These calculated values have been blurred a little, so none is exact

Task: estimate the approximate DFT-HSE06 result for N on O's site next to N on O's site in β-Ga2O3 [C2/m].
Answer: (0/+2) defect level above the top of the valence band 1.73 eV